Estimates for ideal, clean interfaces

Ti3AlN(100) on a Mo2N(100) substrate was studied in estimated r2SCAN+rVV10, where its work of separation equals 4.8 J/m².
Within estimated r2SCAN+rVV10, hexagonal YSi2(10-11) on a SrSb2O6(10-12) substrate (remark: this method failed a lab check: work of separation) is found to have a work of separation of 1.5 J/m².
Within estimated r2SCAN+rVV10, Bi2TeO6(010) on a NaErS2(10-14) substrate is found to have a work of separation of 1.2 J/m².
Within estimated r2SCAN+rVV10, Fd-3m LuRh2(110) on P63/mmc Sr(0001) is found to have a work of separation of 2.6 J/m².